A fitted model's guesses for materials that may not exist (not simulated directly):

Calculations on the (11-2) surface of TiBi2 [P21/m] with ML-DFT (r2SCAN) yield a surface energy γ of 0.52 J m⁻².